| crystal | functional | remark | hole barrier from the first layer into the second [eV] |
|---|---|---|---|
| β-Al0.5In0.5GaO3/β-Al0.75In0.25GaO3 on β-AlGaO3(−201) | an ML model of a dielectric-dependent hybrid + spin-orbit coupling | this method failed a lab check | 0.39 |
| Ca0.5Pb0.5ZrO3/KTaO3 on PbSnO3(001) | an ML model of a dielectric-dependent hybrid + spin-orbit coupling | this method failed a lab check | 0.89 |
| KNbO₃/Y₀.₅Bi₀.₅ScO₃ heterostructure on a (001) Y₀.₅Bi₀.₅ScO₃ substrate | an ML model of a dielectric-dependent hybrid + spin-orbit coupling | this method failed a lab check | -0.76 |
| Sr₀.₅Pb₀.₅TiO₃/SrSnO₃ heterostructure on a (001) CaZr₀.₇₅Ti₀.₂₅O₃ substrate | an ML model of a dielectric-dependent hybrid + spin-orbit coupling | this method failed a lab check | 1.79 |